Estimated by a model fitted to DFT

[estimated r2SCAN+rVV10] Cmcm ScSi(001) on Pnma CaH2(100) (remark: this method failed a lab check: work of separation): ideal work of separation = 1.2 J/m^2
[estimated r2SCAN+rVV10] LaB6(111) (Pm-3m) on a CaSe(100) (Fm-3m) substrate (remark: this method failed a lab check: work of separation): ideal work of separation = 0.53 J/m^2
[estimated r2SCAN+rVV10] BaAg5(11-21) (P6/mmm) on a BiTaO4(010) (Pnna) substrate (remark: this method failed a lab check: work of separation): ideal work of separation = 1.18 J/m^2
[estimated r2SCAN+rVV10] Th(110) (Fm-3m) on a Sr2NI(11-20) (R-3m) substrate (remark: this method failed a lab check: work of separation): ideal work of separation = 1.23 J/m^2
[estimated r2SCAN+rVV10] PtCoO2(11-20) (R-3m) on an YSi2(001) (I41/amd) substrate: ideal work of separation = 3 J/m^2
[estimated r2SCAN+rVV10] NaLuS2(0001) (R-3m) on a BaTiO3(100) (P4mm) substrate: ideal work of separation = 0.96 J/m^2
[estimated r2SCAN+rVV10] HgIn(01-12) (R-3m) on a Ta2C(0001) (P-3m1) substrate: ideal work of separation = 2.96 J/m^2
[estimated r2SCAN+rVV10] R-3c Ti2O3(0001) on Fm-3m Li3Sb(111) (remark: this method failed a lab check: work of separation): ideal work of separation = 0.81 J/m^2
[estimated r2SCAN+rVV10] SrTiN2(001) (P4/nmm) on a Ba2CaWO6(110) (I4/m) substrate: ideal work of separation = 1.03 J/m^2
[estimated r2SCAN+rVV10] La2BiO2(101) (I4/mmm) on a Ho2O2Se(01-11) (P-3m1) substrate (remark: this method failed a lab check: work of separation): ideal work of separation = 1.31 J/m^2
[estimated r2SCAN+rVV10] Pnma TcP3(100) on I-42m Ag2BaGeS4(100): ideal work of separation = 0.76 J/m^2
[estimated r2SCAN+rVV10] Hf3Al3C5(0001) (P63/mmc) on a LiZn(111) (Fd-3m) substrate: ideal work of separation = 1.89 J/m^2
[estimated r2SCAN+rVV10] Pm-3m CoAl(100) on Pnma ZrPtGe(101): ideal work of separation = 4.83 J/m^2
[estimated r2SCAN+rVV10] Cmcm ScSi(010) on Cmcm CaSO4(100) (remark: this method failed a lab check: work of separation): ideal work of separation = 0.66 J/m^2
[estimated r2SCAN+rVV10] W(110) (Im-3m) on a Ni3Si(110) (Pm-3m) substrate: ideal work of separation = 5.09 J/m^2
[estimated r2SCAN+rVV10] HoRh(111) (Pm-3m) on a Sc5Si3(0001) (P63/mcm) substrate: ideal work of separation = 3.61 J/m^2
[estimated r2SCAN+rVV10] ZrRu(110) (Pm-3m) on a HfB2(10-11) (P6/mmm) substrate: ideal work of separation = 4.48 J/m^2
[estimated r2SCAN+rVV10] SrPd5(0001) (P6/mmm) on a LaMg2(111) (Fd-3m) substrate: ideal work of separation = 3.96 J/m^2
[estimated r2SCAN+rVV10] TiIr3(111) (Pm-3m) on a Ta(100) (Im-3m) substrate: ideal work of separation = 5.24 J/m^2
[estimated r2SCAN+rVV10] BaCO3(001) (Pnma) on a SrAs(10-10) (P-62m) substrate: ideal work of separation = 0.79 J/m^2
[estimated r2SCAN+rVV10] MgF2(100) (P42/mnm) on a CrN(100) (Fm-3m) substrate: ideal work of separation = 1.2 J/m^2
[estimated r2SCAN+rVV10] ScPtSb(110) (F-43m) on a HfSiO4(101) (I41/amd) substrate: ideal work of separation = 1.43 J/m^2
[estimated r2SCAN+rVV10] CoSn2(110) (I4/mcm) on a RbO(011) (Immm) substrate (remark: this method failed a lab check: work of separation): ideal work of separation = 0.48 J/m^2
[estimated r2SCAN+rVV10] Cr2AlC(0001) (P63/mmc) on an AlAsO4(10-12) (P3121) substrate (remark: this method failed a lab check: work of separation): ideal work of separation = 2.84 J/m^2
[estimated r2SCAN+rVV10] LiGa(100) (Fd-3m) on a Tc(0001) (P63/mmc) substrate: ideal work of separation = 2.77 J/m^2
[estimated r2SCAN+rVV10] BiOBr(001) (P4/nmm) on a Pb2ZrTiO6(100) (I4mm) [perovskite (110)] substrate: ideal work of separation = 0.35 J/m^2
[estimated r2SCAN+rVV10] Pt2Si(101) (I4/mmm) on a Th(100) (Fm-3m) substrate: ideal work of separation = 3.7 J/m^2
[estimated r2SCAN+rVV10] WN(0001) (P-6m2) on a TaB2(10-11) (P6/mmm) substrate: ideal work of separation = 4.88 J/m^2
[estimated r2SCAN+rVV10] LiPb(10-11) (R-3m) on a C(110) (Fd-3m) substrate (remark: this method failed a lab check: work of separation): ideal work of separation = 1.73 J/m^2
[estimated r2SCAN+rVV10] I4/m Hf5Te4(110) on Pnnm Zr2Se(100): ideal work of separation = 1.24 J/m^2
[estimated r2SCAN+rVV10] P6/mmm LaGa2(10-11) on R-3m Sr2NBr(10-14) (remark: this method failed a lab check: work of separation): ideal work of separation = 0.83 J/m^2
[estimated r2SCAN+rVV10] Zr5Si3(10-10) (P63/mcm) on a KBr(110) (Fm-3m) substrate (remark: this method failed a lab check: work of separation): ideal work of separation = 0.79 J/m^2